Neural-network predictions for known or invented materials (not simulated directly)

With ML-DFT-r2SCAN, we obtain for amorphous SiO2/HfO2 with an oxide layer of Be, at 3.6×10¹⁴ cations/cm² (remark: a learned potential made the glass; this method failed a lab check; the HfO2 is largely crystalline) a shift in threshold voltage of 0.054 V.
Calculations on the (001) surface of MoRh (space group Pmma) with ML-RPBE yield an energy of hydrogen adsorption with the revised Perdew–Burke–Ernzerhof (RPBE) functional of -0.53 eV.
Calculations on the Cu3Au(111)/SnO monolayer contact with ML-r2SCAN+rVV10 yield an unrelaxed W_sep of 1.19 J/m2.
With ML-r2SCAN+rVV10, we obtain for tetragonal Hf2InSc3Se10 (space group #141) a heat of formation of -1.58 eV per atom.